According to ML-r2SCAN+rVV10, orthorhombic Ce2CaSe4 (Cmcm, #63) (absolute temperature 300 K) has an isotopically pure lattice thermal conductivity of 1.6 W/(m K).
According to ML-r2SCAN with HSE06 band edges, the HfNi2Si2/GaAs (110) interface (remark: this method failed a lab check) has an electron barrier of 0.6 eV.